ZrO(CO3) [P21/c] was studied in ML-r2SCAN+U and HSE06, where its static dielectric constant equals 12.7.

Within ML-DFT (r2SCAN), RbCoN<sub>2</sub>H<sub>3</sub> [Pnma] is found to have a static dielectric constant of 8.4.

NdLiO<sub>2</sub> [P2<sub>1</sub>/c] was studied in ML-r2SCAN and r2SCAN+rVV10, where its static dielectric constant equals 18.4.

Within ML-r2SCAN and HSE06, LaGd<sub>3</sub>O<sub>6</sub> [R-3] is found to have a static dielectric constant of 14.8.